# Learned estimates of DFT results for known or invented materials (not first-principles results)

At the ML-r2SCAN+rVV10 level, an I4/mmm NbPd$_3$ (101)/I4$_1$/a CaWO$_4$ (001) junction shows a shortest distance across of 2.0 Å.

At the ML-r2SCAN shifted to the HSE06 gap level, RbGe$_3$NbO$_9$ (space group P$\bar{6}$c2) shows a predicted onset above band gap of 0.18 eV.

At the ML-r2SCAN+rVV10 shifted to the HSE06 gap level, Bi$_3$GaTe$_6$ (space group P31m) shows a direct absorption at 589 nm of 64 per μm.

At the ML-r2SCAN shifted to the HSE06 gap level, AgBiS$_2$ (space group R$\bar{3}$m) shows a refractive index at 589 nm of 4.8.

According to ML-DFT (r2SCAN), Al$_6$PbO$_{10}$ (space group Ia$\bar{3}$) has a predicted gap slope with log volume of -2.4 eV.

At the ML-HSE06 + spin-orbit coupling level, the In$_{0.375}$Al$_{0.625}$As/ZnTe heterojunction grown on InAs(001) shows a predicted second layer's gap of 1.9 eV.

At the ML-r2SCAN + spin-orbit coupling level, Na$_2$PbS$_2$O$_7$ (space group P$\bar{1}$) shows a conduction spin splitting coefficient α of 0.000 eV Å.

At the ML-hybrid DFT (HSE06) level, Mn$_4$Nb$_6$ON$_{12}$ (space group I$\bar{4}$3m) shows a reflectance below the gap of 0.23.

According to ML-DFT (r2SCAN), W$_2$ReMo (space group Fm$\bar{3}$m) has a cohesive energy of 7.3 eV/atom.

According to ML-r2SCAN+rVV10 with HSE06 band edges, a P6$_3$/mmc Ru (0001)/Pnma Bi$_2$S$_3$ (100) Schottky contact (remark: this method failed a lab check) has a hole barrier of 1.7 eV.

According to ML-r2SCAN + spin-orbit coupling, TiInGaSnO$_7$ (space group Fd$\bar{3}$m) has a conduction spin splitting of 0 meV.

According to ML-r2SCAN+rVV10, Sr$_5$Bi$_2$ (space group P$\bar{3}$m1) has a lowest plasmon of 10 eV.

According to ML-DFT (r2SCAN), CaCo6Sb4 (space group P-6m2) has an interband ε2 (0.75 eV) of 35.

At the ML-DFT (r2SCAN) level, NbV$_2$Mo$_6$ (space group P$\bar{1}$) shows a sunlight absorbed by an opaque piece of 33 %.

According to ML-r2SCAN+rVV10, Lu8N3 (space group R-3m) has an isochoric specific heat at 298 K of 0.17 J/(g K).

According to ML-r2SCAN+rVV10, KPtUSe3 (space group Cmcm) has a magnetic moment of 0.00 μB per atom.

At the ML-DFT (r2SCAN) level, CaMgAu$_4$In$_2$ (space group R$\bar{3}$m) shows a plasmonic quality −ε1/ε2 at 633 nm of 1.2.

At the ML-DFT (r2SCAN) level, N$_4$In$_3$Sn$_2$ (space group C2/m) shows a volume of 17 Å³ per atom.

At the ML-DFT (r2SCAN) level, Co2TcSi (space group Fm-3m) shows a largest atomic moment of 1.4 μB.

At the ML-DFT (r2SCAN) level, Si$_7$O$_4$Hf$_2$ (space group P2$_1$) shows a volume of 16 Å³ per atom.

At the ML-DFT (r2SCAN) level, ZnCr$_2$ZrSe$_6$ (space group Pmma) (T = 300 K) shows a median lifetime (heat carriers) of 37 ps.

According to ML-DFT (r2SCAN), LaMgCuAg (space group F$\bar{4}$3m) has a wavelength (dip in reflectance) of 444 nm.

At the ML-DFT (r2SCAN) level, AlMnCoSi2 (space group I-4m2) shows a spin polarisation at Fermi level of -44 %.

According to ML-r2SCAN shifted to the HSE06 gap, LaCrCoO$_6$ (space group P$\bar{3}$1c) has a refractive index at long wavelengths of 2.6.

According to ML-DFT (r2SCAN), Y$_5$Tl$_2$Al$_2$ (space group Cmce) has an interband ε2 (5 eV) of 7.6.

According to ML-DFT (r2SCAN), Zn2SnON2 (space group Cmc21) has an electron polaron binding of 23 meV.

According to ML-DFT (r2SCAN), Sc2IrPtNi4 (space group Amm2) has an interband ε2 (1 eV) of 41.

According to ML-DFT (r2SCAN), LaV3O9 (space group C2/c) has an electron Frohlich coupling of 7.

According to ML-DFT (r2SCAN), Sr$_2$BaPtSe$_6$ (space group P2$_1$/c) (T = 300 K) has a tunnelling percent of conductivity of 22.

At the ML-HSEsol level, LiInSn (space group I4/mmm) shows a magnetic moment of 0.00 μB per atom.

According to ML-r2SCAN with HSE06's shift, amorphous Mg69Zr12Y12La7 oxide (remark: a learned potential made the glass; this method failed a lab check) has a refractive index at 633 nm of 1.86.

At the ML-r2SCAN + spin-orbit coupling level, ScUSn$_2$H$_2$O$_{10}$ (space group R32) shows a conduction spin splitting of 5 meV.